{"compound": "In0.0625Al0.875Ga0.0625N/GaN, (10−10) orientation, at the in-plane lattice constant of Al0.875Ga0.125N", "method": "ML-HSE06 + spin-orbit coupling", "remark": "this method failed a lab check", "CBO (second layer − the first layer) [eV]": -0.74}